# Output of a DFT surrogate for real and hypothetical materials

Sr2GaNi4Sb2P in #1 by ML-DFT (r2SCAN) -> Im ε_inter at ħω = 1 eV 22.9